Formula & Space group & Case & Method & E$_f$ (close antisite pair) [eV] \\
\hline
FeCoGa$_2$ & I4/mmm, #139 & Fe_Ga + Ga_Fe antisite pair, charge: 0 & ML-r2SCAN & 0.83 \\